Values estimated by a neural network (not first-principles results).

With ML-r²SCAN+rVV10 with HSE06 band edges, we obtain for Cmcm HfSi2(001) on Ia-3 Gd2O3(110) (remark: this method failed a lab check; 4f levels left out) an EF − Ev at the interface of 3.98 eV. Calculations on I4/mcm Cr5B3(001) on R-3m Sb2Te2Se(0001) with ML-r²SCAN+rVV10 with HSE06 band edges (remark: this method failed a lab check) yield an EF − Ev at the interface of 0.37 eV. With ML-r²SCAN+rVV10 with HSE06 band edges, we obtain for P63/mmc Ti2AlN(0001) on Aea2 Si2CN4(100) (remark: this method failed a lab check) an EF − Ev at the interface of 3.31 eV. With ML-r²SCAN+rVV10 with HSE06 band edges, we obtain for CdAs2(100) [I4122] contacted by PtGe(001) [Pnma] (remark: this method failed a lab check) an EF − Ev at the interface of 0.65 eV. With ML-r²SCAN+rVV10 with HSE06 band edges, we obtain for SrBi2Ta2O9(100) [Cmc21] contacted by Ta2N(10-10) [P-31m] (remark: this method failed a lab check) an EF − Ev at the interface of 3.05 eV. Calculations on KCl(100) [Fm-3m] contacted by CoB(001) [Pnma] with ML-r²SCAN+rVV10 with HSE06 band edges (remark: this method failed a lab check) yield an EF − Ev at the interface of 3.98 eV. Calculations on LaAlO3(0001) [R-3c] contacted by Pb(110) [Fm-3m] with ML-r²SCAN+rVV10 with HSE06 band edges (remark: this method failed a lab check) yield an EF − Ev at the interface of 4.11 eV. Calculations on Fm-3m NbN(100) on I-42d CdGeAs2(110) with ML-r²SCAN+rVV10 with HSE06 band edges (remark: this method failed a lab check) yield an EF − Ev at the interface of 0.31 eV. Calculations on Ba3P2O8(0001) [R-3m] contacted by YB12(111) [Fm-3m] with ML-r²SCAN+rVV10 with HSE06 band edges (remark: this method failed a lab check) yield an EF − Ev at the interface of 1.80 eV. With ML-r²SCAN+rVV10 with HSE06 band edges, we obtain for Sb2AsS2(20-1) [C2/m] contacted by TiSi2(001) [Cmcm] (remark: this method failed a lab check) an EF − Ev at the interface of 0.23 eV. With ML-r²SCAN+rVV10 with HSE06 band edges, we obtain for In4Se3(010) [Pnnm] contacted by Ta2C(0001) [P-3m1] (remark: this method failed a lab check) an EF − Ev at the interface of 0.55 eV. Calculations on BaNb2O6(010) [C2221] contacted by ZrPtGe(001) [Pnma] with ML-r²SCAN+rVV10 with HSE06 band edges (remark: this method failed a lab check) yield an EF − Ev at the interface of 4.09 eV. With ML-r²SCAN+rVV10 with HSE06 band edges, we obtain for Bi2GeO5(110) [Cmc21] contacted by PtGe2(010) [Pnnm] (remark: this method failed a lab check) an EF − Ev at the interface of 2.80 eV. With ML-r²SCAN+rVV10 with HSE06 band edges, we obtain for RbLaO2(0001) [R-3m] contacted by YCu5(10-10) [P6/mmm] (remark: this method failed a lab check) an EF − Ev at the interface of 0.88 eV. With ML-r²SCAN+rVV10 with HSE06 band edges, we obtain for PbTi3O7(001) [P21/m] contacted by ThN(111) [Fm-3m] (remark: this method failed a lab check) an EF − Ev at the interface of 2.73 eV. With ML-r²SCAN+rVV10 with HSE06 band edges, we obtain for Fm-3m NdSe(100) on F-43m CdTe(110) (remark: this method failed a lab check; 4f levels left out) an EF − Ev at the interface of 1.20 eV. With ML-r²SCAN+rVV10 with HSE06 band edges, we obtain for Fm-3m CoSi2(111) on R3m PrGaZnO4(11-20) (remark: this method failed a lab check; 4f levels left out) an EF − Ev at the interface of 3.34 eV. With ML-r²SCAN+rVV10 with HSE06 band edges, we obtain for NaCl(100) [Fm-3m] contacted by BaNbO3(110) [Pm-3m], fit 2 (remark: this method failed a lab check) an EF − Ev at the interface of 5.21 eV. Calculations on SnO(001) [P4/nmm] contacted by Bi4Se3(0001) [R-3m] with ML-r²SCAN+rVV10 with HSE06 band edges (remark: this method failed a lab check) yield an EF − Ev at the interface of 0.31 eV. With ML-r²SCAN+rVV10 with HSE06 band edges, we obtain for BaSe(100) [Fm-3m] contacted by SrSn(010) [Cmcm] (remark: this method failed a lab check) an EF − Ev at the interface of 2.57 eV. With ML-r²SCAN+rVV10 with HSE06 band edges, we obtain for SrO(100) [Fm-3m] contacted by TiAl(101) [P4/mmm] (remark: this method failed a lab check) an EF − Ev at the interface of 3.94 eV. Calculations on BaMg2Sb2(0001) [P-3m1] contacted by WN(10-10) [P-6m2] with ML-r²SCAN+rVV10 with HSE06 band edges (remark: this method failed a lab check) yield an EF − Ev at the interface of 0.19 eV. With ML-r²SCAN+rVV10 with HSE06 band edges, we obtain for Ba3GeO(010) [Pnma] contacted by YPt2(110) [Fd-3m] (remark: this method failed a lab check) an EF − Ev at the interface of -0.06 eV. Calculations on CaTiO3(010) [Pnma] contacted by ZrH2(112) [I4/mmm] with ML-r²SCAN+rVV10 with HSE06 band edges (remark: this method failed a lab check) yield an EF − Ev at the interface of 3.71 eV.